Calculated results with some random noise added

Al2O3, vacancy-mediated Fe_Al (V_Al partner) in the -3 charge state, θ-phase, unpaired electrons: 5 | approximate HSE06 | migration barrier (along [0 1 0]): 2.22 eV